rhombohedral FrDyS<sub>2</sub> (francium dysprosium sulfide) (space group R-3m) / ML-r2SCAN+rVV10 (remark: 4f levels left out) / estimated V(dE_g/dV) 2.2 eV